Estimates for ideal, clean interfaces

{"formula": "ZnSnF₆ (011̄2) (R3̄) on top of FeSe₂ (001) (Pnnm)", "xc": "surrogate r²SCAN+rVV10", "interface separation energy [J/m^2]": 0.8}
{"formula": "Na (110)/YAlO₃ (001) stack", "xc": "surrogate r²SCAN+rVV10", "remark": "this method failed a lab check: a work of adhesion's change between two substrates", "work of interfacial separation per unit area [J/m^2]": 0.7}
{"formula": "TaN (101̄0) (P6̄2m) on top of ScAl₃ (111) (Pm3̄m)", "xc": "surrogate r²SCAN+rVV10", "interface separation energy [J/m^2]": 4.2}
{"formula": "Li (100) (Im3̄m) on top of BaZrO₃ (110) (Pm3̄m)", "xc": "surrogate r²SCAN+rVV10", "remark": "this method failed a lab check: work of separation", "interface separation energy [J/m^2]": 1}
{"formula": "Ag(111) on N-ended Ti3AlN(001) (antiperovskite structure)", "xc": "surrogate r²SCAN+rVV10", "remark": "this method has passed no lab check, and failed one on pairs that react", "work of interfacial separation per unit area [J/m^2]": 2}
{"formula": "Co₂MnSn (111) (Fm3̄m) on top of YI₃ (0001) (R3̄)", "xc": "surrogate r²SCAN+rVV10", "remark": "this method failed a lab check: work of separation", "interface separation energy [J/m^2]": 0.7}
{"formula": "Bi₂Te₂S (0001) (R3̄m) on top of GdVO₄ (100) (I4₁/amd)", "xc": "surrogate r²SCAN+rVV10", "interface separation energy [J/m^2]": 0.3}
{"formula": "Nb₅Ge₃ (101) (I4/mcm) on top of TaO₂ (100) (P4₂/mnm)", "xc": "surrogate r²SCAN+rVV10", "interface separation energy [J/m^2]": 2.4}
{"formula": "Ni₂Si (001) (Pnma) on top of AcH₂ (111) (Fm3̄m)", "xc": "surrogate r²SCAN+rVV10", "interface separation energy [J/m^2]": 2.4}
{"formula": "YSe (100) (Fm3̄m) on top of Nb (100) (Im3̄m)", "xc": "surrogate r²SCAN+rVV10", "interface separation energy [J/m^2]": 1.9}
{"formula": "Ni (110) (Fm3̄m) on top of Mo (100) (Im3̄m)", "xc": "surrogate r²SCAN+rVV10", "interface separation energy [J/m^2]": 4.5}
{"formula": "LaGa₂ (0001) (P6/mmm) on top of NdZn (100) (Pm3̄m)", "xc": "surrogate r²SCAN+rVV10", "interface separation energy [J/m^2]": 2.5}
{"formula": "Pm-3n Nb3Sn(111) on I4/mmm MoSi2(110)", "xc": "surrogate r²SCAN+rVV10", "interface separation energy [J/m^2]": 3.8}
{"formula": "IrGe (101) (Pnma) on top of MoC (101̄0) (P6̄m2)", "xc": "surrogate r²SCAN+rVV10", "interface separation energy [J/m^2]": 3.6}
{"formula": "ZnSb₂O₆ (100) (P4₂/mnm) on top of Si₂N₂O (010) (Cmc2₁)", "xc": "surrogate r²SCAN+rVV10", "interface separation energy [J/m^2]": 3.2}
{"formula": "Zr₅Si₃ (101̄0) (P6₃/mcm) on top of NbIr₃ (110) (Pm3̄m)", "xc": "surrogate r²SCAN+rVV10", "interface separation energy [J/m^2]": 5.8}
{"formula": "Fm-3m Ir(100) on P63/mmc CuS(0001)", "xc": "surrogate r²SCAN+rVV10", "interface separation energy [J/m^2]": 2.5}
{"formula": "TaN (101̄0) (P6̄m2) on top of V₂B₃ (111) (Cmcm)", "xc": "surrogate r²SCAN+rVV10", "interface separation energy [J/m^2]": 2.4}
{"formula": "SnSe (100) (Pnma) on top of InGaSb₂ (112) (P4̄m2) [zincblende (110)]", "xc": "surrogate r²SCAN+rVV10", "interface separation energy [J/m^2]": 0.3}
{"formula": "Ta₅Si₃ (110) (I4/mcm) on top of ThRh₃ (111) (Pm3̄m)", "xc": "surrogate r²SCAN+rVV10", "interface separation energy [J/m^2]": 4.5}
{"formula": "I41/amd MoB(001) on Fm-3m BaTe(100)", "xc": "surrogate r²SCAN+rVV10", "remark": "this method failed a lab check: work of separation", "interface separation energy [J/m^2]": 0.9}
{"formula": "AuSn₄ (001) (Ccce) on top of YSi₂ (103) (I4₁/amd)", "xc": "surrogate r²SCAN+rVV10", "interface separation energy [J/m^2]": 1.1}
{"formula": "SrCaSn (001) (Pnma) on top of YOF (0001) (R3̄m)", "xc": "surrogate r²SCAN+rVV10", "interface separation energy [J/m^2]": 0.5}
{"formula": "LaMg₂ (100) (Fd3̄m) on top of CuAlTe₂ (001) (I4̄2d)", "xc": "surrogate r²SCAN+rVV10", "remark": "this method failed a lab check: work of separation", "interface separation energy [J/m^2]": 2.2}